Estimated by a model fitted to DFT

Task: estimate the ML-estimated r²SCAN+rVV10 result for a Fm-3m VN(100)/Fm-3m Co2MnSi(110) junction.
Answer: interface separation energy 2.39 J m-2

Task: estimate the ML-estimated r²SCAN+rVV10 result for a Pm-3m TbMg(100)/Pm-3m TbHg(111) junction.
Answer: interface separation energy 2.22 J m-2

Task: estimate the ML-estimated r²SCAN+rVV10 result for a Pm-3m NdZn(110)/Fd-3m LuIr2(110) junction.
Answer: interface separation energy 3.74 J m-2

Task: estimate the ML-estimated r²SCAN+rVV10 result for a Fm-3m TiC(100)/R-3c Ti2O3(11-20) junction.
Answer: interface separation energy 2.53 J m-2